Approximate values: calculated results with some random noise added.

For the work of separation of Tl(0001) on B-ended NbB2(0001) (aluminium diboride structure), approximate r2SCAN+rVV10 yields about 1.6 J/m².
Question: For P6/mmm YSi2(10-10) on Pnnm In4Se3(010) (remark: this method failed a lab check: work of separation), what is the work of separation in approximate r2SCAN+rVV10? Answer: 0.2 J/m².
The approximate r2SCAN+rVV10 result for the work of separation of AgMg(110) bonded to Ta₂C(0001) is 3.1 J/m².
Method: approximate r2SCAN+rVV10; property: work of separation; structure: TiN(100) [Fm3̄m]/K₂PdCl₆(100) [Fm3̄m] (remark: this method failed a lab check: work of separation); value: about 0.3 J/m².
For P-62m NaO(10-10) on Pm-3m RbCaF3(110), approximate r2SCAN+rVV10 gives the work of separation as 1.41 J/m².
